# Values estimated by a neural network (not simulated directly)

ZrBi on GaN(0001) | ML-DFT-r2SCAN | interface energy 0.43 J m⁻²
Se$_{0.43}$S$_{0.36}$In$_{0.21}$ glass | ML-r2SCAN+rVV10 (remark: a learned potential made the glass) | material density 4.24 g cm⁻³